- Hf4Sc3N8 [C2/m], (20-1) surface: an ML model of the study of adsorption in HSE06 (starting from r²SCAN's structures) Ead of H using HSE06 -0.3 eV
- (111)-oriented La4PTeS2 surface [P2/m]: ML-r2SCAN meta-GGA Ead of H using r²SCAN -0.2 eV
- InHf2Te4 [P2/m], (100) surface: ML-r2SCAN meta-GGA Ead of N using r²SCAN 0.5 eV
- (110)-oriented MoZr surface [Pm-3m]: ML-RPBE RPBE adsorption energy of H -0.9 eV
- (001)-oriented Al3Co4 surface [I4/mmm]: ML-RPBE RPBE adsorption energy of C 1.9 eV
- (101)-oriented Ga4La4Hf surface [I4/m]: an ML model of the study of adsorption in HSE06+D4 (starting from r²SCAN's structures) E_ads(H) from HSE06+D4 -1.0 eV
- (001)-oriented In2TeO5 surface [P42/mnm]: ML-r2SCAN meta-GGA ΔE_ads(H2O) at the r²SCAN level -0.8 eV
- (021)-oriented Sb2SO surface [Cc]: ML-RPBE RPBE adsorption energy of H 0.2 eV